Calculated results with some random noise added

approximate HSE06 predicts that Al on Hf's site next to Zr on Hf's site in ferroelectric orthorhombic HfO2 has a neutral-state association energy of 0.12 eV.